{"formula": "cubic potassium hexafluorosilicate", "sg": "Fm-3m", "case": "(111) facet", "xc": "ML-r2SCAN+rVV10", "specific surface energy [J/m2]": 0.3}
{"formula": "hexagonal LaMn6V2Si3As5", "sg": "P-6m2", "xc": "ML-r²SCAN", "estimated band gap [eV]": 0.0}
{"formula": "InGaAs (In fraction 0.875)–Si heterointerface on Ge(001)", "xc": "ML-HSE06 + SOC", "remark": "this method failed a lab check", "valence band offset of In0.875Ga0.125As with respect to Si [eV]": 0.4}
{"formula": "monoclinic C12H12Cl2CdN2", "sg": "C2/c", "xc": "ML-r2SCAN+rVV10", "hole mass [m0]": 5}
{"formula": "orthorhombic CsPbBr3 (010) covered by LaBi (100)", "xc": "ML-r2SCAN+rVV10", "remark": "this method failed a lab check", "work per unit area to separate the interface into two free surfaces [J/m2]": 0.7}
{"formula": "Cu3OsPt2O9", "sg": "P1", "case": "(001) surface, from the bulk band edges", "xc": "ML-r2SCAN+U", "ionization potential (IP) [eV]": 5.7}
{"formula": "AlGaAs (Al fraction 0.8125)–AlGaP (Al fraction 0.125) heterointerface on AlAs0.25P0.75(110)", "xc": "ML-HSE06 + SOC", "remark": "this method failed a lab check", "conduction band offset of Al0.125Ga0.875P with respect to Al0.8125Ga0.1875As [eV]": 0.3}
{"formula": "orthorhombic Hf2Ti2As7Ru", "sg": "Cmm2", "xc": "ML-r²SCAN", "intraband plasma frequency [eV]": 2.9}
{"formula": "Li (110) coating on fluorite-structured CdF2 (110)", "xc": "ML-r2SCAN+rVV10", "remark": "this method failed a lab check", "reversible work per unit area to separate the interface into two free surfaces [J/m2]": 2.5}
{"formula": "rhombohedral LaPdCuIn intermetallic", "sg": "R3m", "xc": "ML-r²SCAN", "estimated band gap [eV]": 0.0}
{"formula": "orthorhombic boron sulfide", "sg": "Cmcm", "xc": "ML-HSE", "electronic part of the relative permittivity (εel)": 4.4}
{"formula": "stack with a mixed oxide of lutetium (50%) and vanadium (50%) between amorphous SiO2 and amorphous HfO2", "xc": "ML-r²SCAN", "remark": "a learned potential made the glass; this method failed a lab check; the HfO2 is largely crystalline", "ΔVt [V]": -0.12}
{"formula": "cubic holmium rhenium hydride (Ho2ReH6)", "sg": "Fm-3m", "case": "(111) facet", "xc": "ML-r²SCAN", "specific surface energy [J/m2]": 0.9}
{"formula": "Nb2PdTe6 homobilayer", "xc": "ML-r2SCAN+rVV10", "remark": "this method failed a lab check", "energy per unit area required to separate the layers [J/m2]": 0.36}
{"formula": "rhombohedral cesium platinum sulfide (CsPt2S3)", "sg": "R-3m", "case": "(10-11) facet, from the bulk band edges", "xc": "ML-r²SCAN", "ionization potential (IP) [eV]": 4.3}
{"formula": "glassy PbO–P2O5 (71 mol% PbO, 29 mol% P2O5)", "xc": "ML-r²SCAN", "remark": "a learned potential made the glass", "static relative permittivity": 15}
{"formula": "tetragonal cesium tin telluride (Cs2SnTe5)", "sg": "I4/mcm", "case": "(101) facet", "xc": "ML-r2SCAN+rVV10", "specific surface energy [J/m2]": 0.3}
{"formula": "Ba2ZrO4 (001) covered by MgS (100)", "xc": "ML-r2SCAN+rVV10 with HSE06 band edges", "valence band offset of MgS with respect to Ba2ZrO4 [eV]": 1.4}
{"formula": "orthorhombic lithium aluminum antimonide (Li3AlSb2)", "sg": "Cmce", "xc": "ML-HSEsol", "estimated band gap [eV]": 1.2}
{"formula": "orthorhombic gallium tin selenide (GaSnSe3)", "sg": "Cmc21", "case": "(101) facet", "xc": "ML-r2SCAN+D4", "specific surface energy [J/m2]": 0.2}
{"formula": "PbF2 (110) covered by BaHBr (001)", "xc": "ML-r2SCAN+rVV10 with HSE06 band edges", "valence band offset of BaHBr with respect to PbF2 [eV]": 1.6}
{"formula": "amorphous Ti56Ag33Ta11 oxide", "xc": "ML-r2SCAN with HSE06's shift", "remark": "a learned potential made the glass; this method failed a lab check", "estimated E_Tauc [eV]": 3.6}
{"formula": "Ir (111) coating on anti-rutile-structured Ti2N (110)", "xc": "ML-r2SCAN+rVV10", "remark": "this method failed a lab check", "reversible work per unit area to separate the interface into two free surfaces [J/m2]": 4.6}
{"formula": "tetragonal Ag2CdSiSe4", "sg": "I-42m", "xc": "ML-r²SCAN", "electronic part of the relative permittivity (εel)": 7.2}
{"formula": "rhombohedral CsSbO3", "sg": "R-3", "xc": "ML-r²SCAN", "estimated band gap [eV]": 3.4}
{"formula": "Ta2Au", "sg": "P42/mnm", "xc": "ML-HSE", "estimated band gap [eV]": 0.0}
{"formula": "monoclinic barium neptunium vanadium sulfide (Ba2NpVS6)", "sg": "C2/m", "case": "(001) facet", "xc": "ML-r2SCAN+rVV10", "specific surface energy [J/m2]": 0.6}
{"formula": "Re (0001) coating on Sn-terminated orthorhombic perovskite-structured CaSnO3 (010)", "xc": "ML-r2SCAN+rVV10 with HSE06 band edges", "n-type Schottky barrier height [eV]": 1.2}
{"formula": "rhombohedral Sb6MoO12", "sg": "R-3", "xc": "ML-r²SCAN", "electronic part of the relative permittivity (εel)": 5.4}
{"formula": "tetragonal bismuth indium selenide (BiIn2Se4)", "sg": "P4/nnc", "case": "P(Se) center, growth conditions most conducive to defect formation", "xc": "ML-r2SCAN+rVV10 with HSE06 band edges", "remark": "further charges may be stable", "defect formation energy at mid-gap [eV]": 0.7}
{"formula": "amorphous Si45W34Ge21 oxide", "xc": "ML-r2SCAN+rVV10", "remark": "a learned potential made the glass", "formation energy per atom [eV per atom]": -2.4}
{"formula": "Pt3Rh on amorphous SiO2", "xc": "ML-r²SCAN", "remark": "a learned potential made the glass", "work of separation with slabs frozen at the interface geometry [J/m2]": 0.5}